{"compound": "SiGaYON glass (25.5 at.% Si, 7.6 at.% Ga, 5 at.% Y, 45.8 at.% O and 16.1 at.% N)", "method": "an ML model of a learned potential", "density ρ [g/cm3]": 3.21}
{"compound": "La6AlS3", "space_group": "P21/m", "method": "ML-r²SCAN+rVV10", "Drude plasma frequency [eV]": 1.55}